LiNdO2 [P21/c] by ML-hybrid DFT (HSE06) -> birefringence δ 0.05
AlZnAuPd [P4mm, no. 99] by ML-DFT (r2SCAN) -> product of electrical resistivity ρ and carrier mean free path λ 9 ×10⁻¹⁶ Ω m²